Within ML-HSE06+SOC, Si0.5625Ge0.4375/Si0.59375Ge0.40625 on Si0.5Ge0.5(001) (remark: this method failed a lab check) is found to have a valence-band offset (Si0.5625Ge0.4375 minus Si0.59375Ge0.40625) of 0.02 eV.
Within ML-HSE06+SOC, Ga0.5625In0.4375Sb/Ga0.1875Al0.8125As, coherently strained to (001)-oriented InP (remark: this method failed a lab check) is found to have a valence-band offset (In0.4375Ga0.5625Sb minus Al0.8125Ga0.1875As) of 1.32 eV.